# Machine-learning estimates (not calculations)

ML-r2SCAN+rVV10 with HSE06 band edges predicts that a Se<sub>Ag</sub> center in Ag2 Ge1 Hg1 S3 Se1 (Cm) (remark: further charges may be stable) has an E(+/0) - E<sub>VBM</sub> of 0.8 eV.
ML-HSE06 predicts that interstitial Se in InGa3Se5 (I212121) (remark: further charges may be stable) has an E(+/0) - E<sub>VBM</sub> of 0.5 eV.
ML-HSE06 gives a Mg<sub>Cu</sub> center in Cu2 S1 Si1 Te3 Zn1 (Cm) (remark: further charges may be stable) an E(+/0) - E<sub>VBM</sub> of 1.1 eV.
ML-HSE06 predicts that a F<sub>O</sub> center in Ga3 In1 O6 (P-1) (remark: further charges may be stable) has an E(+/0) - E<sub>VBM</sub> of 3.8 eV.
ML-HSE06 predicts that a La<sub>Sc</sub> center in La1 O6 Sc3 (Ia-3) (remark: further charges may be stable) has an E(+/0) - E<sub>VBM</sub> of 0.5 eV.
ML-HSE06 gives a C<sub>O</sub> center in Al2 Mg1 O4 (Pnma) (remark: further charges may be stable) an E(+/0) - E<sub>VBM</sub> of 2.9 eV.
ML-r2SCAN+rVV10 with HSE06 band edges predicts that Co on In's site in NaInS2 (R-3m) (remark: further charges may be stable) has an E(+/0) - E<sub>VBM</sub> of 0.6 eV.
ML-r2SCAN+rVV10 with HSE06 band edges predicts that a Se<sub>As</sub> center in As1 Br3 Sr3 (Pm-3m) (remark: further charges may be stable) has an E(+/0) - E<sub>VBM</sub> of 2.3 eV.